rhombohedral Bi2MgSe4 [R-3m], Se-site N (N_Se) by ML-r²SCAN+rVV10 with HSE06 band edges (remark: further charges may be stable) → trap level Et − Ev (0/-1) 0.00 eV
rhombohedral strontium cyanamide (SrCN2) [R-3m], (01-12) surface, from the bulk band edges by ML-r2SCAN → ionization energy 4.62 eV
CoAl(110) on CaF2(110) (fluorite structure) by ML-r²SCAN+rVV10 with HSE06 band edges → Schottky barrier to the conduction band 3.82 eV
rhombohedral O15Sr4Tc5 [R-3m] by ML-HSE06 → estimated Eg 0.06 eV